Estimated by a model fitted to DFT

At the ML-predicted r2SCAN level, migration of the Mg_C–Vac_C pair in 4H-SiC (q=-4) shows a migration barrier of 4.04 eV. According to surrogate HSE06, migration of the Se_Te–Vac_Te pair in zincblende CdTe (q=+2) has a migration barrier of 1.27 eV. According to ML-estimated r2SCAN, Sbᵢ diffusion in zincblende ZnTe (q=+1) has a migration barrier of 0.64 eV. At the ML-estimated HSE06 level, migration of the Cl_O–Vac_O pair in tetragonal ZrO₂ (q=+1) shows a migration barrier of 2.63 eV. At the ML-estimated HSE06 level, Coᵢ diffusion in hexagonal La₂O₃ (q=+2) shows a migration barrier of 0.97 eV. According to ML-estimated r2SCAN, Taᵢ diffusion in β-Si₃N₄ (q=0) has a migration barrier of 1.09 eV. At the estimated r2SCAN level, Coᵢ diffusion in cuprite Cu₂O (q=+3) shows a migration barrier of 0.93 eV. According to estimated HSE06, Clᵢ diffusion in diamond-cubic Si (q=-1) has a migration barrier of 1.23 eV. At the ML-predicted HSE06 level, Bᵢ diffusion in ordered zincblende Si₀.₅Ge₀.₅ (q=+3) shows a migration barrier of 0.59 eV. According to ML-predicted r2SCAN, migration of the La_Mg–Vac_Mg pair in rocksalt MgO (q=-1) has a migration barrier of 3.07 eV. At the surrogate HSE06 level, Taᵢ diffusion in diamond-cubic Ge (q=+2) shows a migration barrier of 1.76 eV. According to ML-HSE06, Hfᵢ diffusion in zincblende GaAs (q=+1) has a migration barrier of 2.09 eV. At the estimated r2SCAN level, Pd migration by the interstitial mechanism in ZnS (F-43m) (zinc-blende, charge 0) shows a migration barrier of 0.58 eV. According to surrogate r2SCAN, Pdᵢ diffusion in rhombohedral TaLiO₃ (q=+2) has a migration barrier of 1.82 eV. According to ML-predicted r2SCAN, P migration by the interstitial mechanism in BeO (P63mc) (wurtzite, charge +3) has a migration barrier of 2.15 eV. At the surrogate r2SCAN level, Sᵢ diffusion in bixbyite Sc₂O₃ (q=-2) shows a migration barrier of 1.85 eV.